# A fitted model's guesses for real and hypothetical materials (not simulated directly)

Compound	Symmetry	Functional	Formation energy [eV per atom]
PdCu6Si2 (palladium copper silicide)	P1	ML-r²SCAN	-0.11